Surrogate-model predictions

According to surrogate r2SCAN+rVV10, rhombohedral Bi₃Se₄(0001)/bcc W(111) has a work of separation of 2.22 J/m².
At the surrogate r2SCAN+rVV10 level, γ-Li₃PO₄(101)/orthorhombic SrHfO₃(010) shows a work of separation of 1.28 J/m².
At the surrogate r2SCAN+rVV10 level, tetragonal TiAl₃(101)/monoclinic In₆S₇(001) (remark: this method failed a lab check: work of separation) shows a work of separation of 2.07 J/m².
According to surrogate r2SCAN+rVV10, I4/mmm WSi2(101) on Fm-3m KCl(110) (remark: this method failed a lab check: work of separation) has a work of separation of 0.37 J/m².
According to surrogate r2SCAN+rVV10, L12 ScRh₃(100)/C15 MgCu₂(110) has a work of separation of 3.98 J/m².
According to surrogate r2SCAN+rVV10, hexagonal Be(10-10)/tetragonal SnO₂(110) (remark: this method failed a lab check: work of separation) has a work of separation of 2.05 J/m².
At the surrogate r2SCAN+rVV10 level, cubic TbHg(111)/cubic InSb(110) (remark: this method failed a lab check: work of separation) shows a work of separation of 1.91 J/m².
According to surrogate r2SCAN+rVV10, R-3m KLuS2(0001) on P63/mmc MoSe2(0001) has a work of separation of 0.28 J/m².
At the surrogate r2SCAN+rVV10 level, La(111) on top of Pb-terminated tetragonal perovskite-structured PbTiO₃(100) (remark: this method failed a lab check: a work of adhesion's change between two substrates) shows a work of separation of 1.42 J/m².
According to surrogate r2SCAN+rVV10, cubic SiC₂N₄(110)/cubic LaAlO₃(110) has a work of separation of 1.18 J/m².
According to surrogate r2SCAN+rVV10, R-3m KNdS2(10-14) on P63/mmc Li3As(10-11) has a work of separation of 0.83 J/m².
At the surrogate r2SCAN+rVV10 level, tetragonal CuInS₂(110)/α-SrTa₂O₆(100) shows a work of separation of 0.97 J/m².
According to surrogate r2SCAN+rVV10, cubic Nb₃Sn(110)/brownmillerite-type Ca₂Al₂O₅(010) (remark: this method failed a lab check: work of separation) has a work of separation of 2.29 J/m².
According to surrogate r2SCAN+rVV10, C15 LuIr₂(110)/tetragonal BaSe₃(100) (remark: this method failed a lab check: work of separation) has a work of separation of 2.59 J/m².
According to surrogate r2SCAN+rVV10, cubic ScSb(100)/hexagonal NdGa₂(10-12) has a work of separation of 1.54 J/m².
According to surrogate r2SCAN+rVV10, tetragonal MoSi₂(101)/cubic SrTl(100) has a work of separation of 2.23 J/m².